Properties predicted by machine learning for materials that may not exist (not calculations):

Crystal & Symmetry & Theory & Electron Fröhlich coupling constant \\
\hline
Dy2Ge6Se9 & P-31m & ML-r²SCAN+rVV10 and r²SCAN & 0.9 \\
PrNiBi & F-43m & ML-r2SCAN meta-GGA & 0.14 \\
LaAg3S3 & R-3 & ML-r2SCAN meta-GGA & 0.9 \\
monoclinic Ag2HgSiS4 & Pc & ML-r²SCAN+rVV10 and r²SCAN & 0.8 \\
triclinic strontium pyrovanadate & P-1 & ML-r2SCAN meta-GGA & 13 \\
Cs2Ba2NpO6 & C2/m & ML-r2SCAN meta-GGA & 8 \\
monoclinic ordered Sr3Sb0.5P1.5 & P21/m & ML-r²SCAN+rVV10 and r²SCAN & 1.0 \\
tetragonal CaAl2C2 & I4/mcm & ML-r2SCAN meta-GGA & 0.8 \\
monoclinic Cs2Cu2GeS4 & P2/c & ML-r2SCAN meta-GGA & 1.8 \\
CaGeF4 & P-1 & ML-r2SCAN meta-GGA & 6 \\
tetragonal CuAlSnS4 & I-4 & ML-r2SCAN meta-GGA & 0.4 \\
triclinic Tb4Mo4Br3ClO16 & P-1 & ML-r2SCAN meta-GGA & 6 \\